The following values are all machine-learning estimates of the named functional's results, rather than calculations or measurements. Some random noise has been added.

Estimated separation energy per unit area (after relaxation, impurity kept on the side that minimizes the energy) for Au(111) bonded to NbC(110) (rock salt structure) with Ti impurities at 9.1e14 cm⁻² in between (remark: not checked against measurements) (ML-predicted r2SCAN): 3.66 J/m².
The ML-predicted r2SCAN+rVV10 relaxed separation energy per unit area for the Bi(0001)-on-ζ-Fe2N-type Mo2C(111) interface carrying Cr impurities at 2.7e14 cm⁻² (remark: this method has passed no lab check, and failed one on pairs that react) is 2.45 J/m2.
With the ML-predicted r2SCAN functional, the relaxed adhesion energy (work per area to split the interface, minimized over which surface keeps the impurity) for the Sr(001)/ZrN(110) (rock salt structure) interface after the addition of an amount of O equivalent to 1.57 ML (remark: not checked against measurements) works out to about 1.99 J/m².
For the relaxed separation work of the Co(0001)/Ti-ended tetragonal perovskite-type PbTiO3(100) interface with 6.1 Cr atoms per square nanometre (remark: not checked against measurements), ML-predicted r2SCAN yields 2.37 J/m².
The ML-predicted r2SCAN value of the relaxed separation work (lower of the values for leaving the impurity on the film or on the substrate) for an interface holding Zr at an areal density of 10.7 nm^-2 between Ir(001) and Al2O3(100) (β-gallia structure) (remark: not checked against measurements) is about 1.19 J/m2.
For an interface holding 4.0e14 atoms/cm² of C between Ag(111) and NiSi2(111) (fluorite structure) (remark: not checked against measurements), the relaxed adhesion energy (work per area to split the interface, minimized over which surface keeps the impurity) expected from ML-predicted r2SCAN is about 1.3 J/m².
ML-predicted r2SCAN+rVV10 predicts the work of separation after relaxation for the Ag(001)/Si-ended A15-type V3Si(111) stack with N at a dose of 4.4e14 cm^-2 between the layers (remark: this method has passed no lab check, and failed one on pairs that react) to be 1.8 J/m2.
Property: work of separation (relaxed separated slabs minus the joined interface, per unit area, with the impurity on its preferred side); system: C40-type NbSi2(11-21) covered first with C at a dose of 6.0e14 cm^-2 and then with Ag(001) (remark: not checked against measurements); ML-predicted r2SCAN value: 1.7 J/m².
The ML-predicted r2SCAN number for the relaxed work of separation (impurity left on the energetically preferred surface) of In(101) on CoSi2(110) (fluorite structure) with 1.00 ML of C between them (remark: not checked against measurements) is 0.7 J/m2.
For the In(101)/Mo2C(111) (ζ-Fe2N structure) interface after the addition of 6.1e14 atoms/cm² of Mn (remark: this method has passed no lab check, and failed one on pairs that react), ML-predicted r2SCAN+rVV10 gives the work of adhesion (energy per area to part the interface into relaxed surfaces, leaving the impurity where the energy is lower) as 3.30 J/m2.
The ML-predicted r2SCAN result for the relaxed interfacial work of separation of an overlayer of Li(110) on Mo2C(111) (ζ-Fe2N structure) with 7.1e14 C atoms per square centimetre at the buried interface (remark: not checked against measurements) is about 2.3 J/m².
